Neural-network predictions for materials that may not exist (not simulated directly).

[ML-r²SCAN with HSE06 band edges] HfB2 on GaAs(110) (remark: this method failed a lab check): Ec − EF at the interface = 0.43 eV
[ML-r²SCAN with HSE06 band edges] PdCoO2–AlGaSb2 (001) interface (remark: this method failed a lab check): Ec − EF at the interface = 0.60 eV